Estimated by a model fitted to DFT

surrogate r2SCAN run on wurtzite ZnO, 0 state of Cr_i finished: rate-limiting migration barrier = 0.95 eV
estimated r2SCAN run on wurtzite BeO, substitutional Sc on the Be sublattice diffusing with a Be vacancy in the -1 charge state finished: energy barrier for diffusion (excluding formation) = 2.33 eV
surrogate r2SCAN run on YOF (R-3m), silicon migration by the interstitial mechanism, rhombohedral, charge -2 finished: migration enthalpy = 1.62 eV
ML-predicted r2SCAN run on Sc2O3, interstitial Br atoms [+1], bixbyite finished: migration barrier = 1.41 eV
ML-estimated HSE06 run on CaF2, Te in interstitial configuration with charge 0, fluorite-type finished: kinetic barrier to long-range diffusion = 0.82 eV
ML-r2SCAN run on AlAs, S interstitial carrying total charge +2, zinc-blende finished: migration barrier = 1.29 eV
ML-HSE06 run on SiC, N_Si–V_Si pair carrying total charge +3, 3C finished: diffusion barrier = 7.16 eV
ML-predicted HSE06 run on InGaZnO4 (P2/m), Ta in interstitial configuration in the +2 charge state, ordered crystalline finished: migration barrier = 1.28 eV